Estimates, from a fitted model

For each compound: ML-estimated highest optical phonon frequency [cm⁻¹]; ML-estimated Young's modulus [gigapascals]; ML-estimated formation enthalpy per atom [eV/at.]; ML-estimated atomic volume [Å³]; ML-estimated bulk modulus B [gigapascals]
RbAu4 = 150 62 -0.16 22.2 74
Sr2LaTaCo2O8 = 767 180 -2.82 12.87 133
Mn0.54Fe0.46CO3 = 1436 110 -1.69 10.12 109
Co2S3 (cobaltic sulfide) = 403 150 -0.53 14.78 104
Ba2CuSi3 = 412 80 -0.52 25.5 54
Y2Br3N = 436 45 -2.15 25.7 29.7
YCO3 = 1511 130 -2.79 11.69 111
Se0.6S0.4 (space group #194) = 374 19 0.01 26.7 11.4
Cu2ZnSi2O7 = 1032 130 -2.15 11.32 113
CoGeSe3 = 320 52 -0.38 21.9 35.3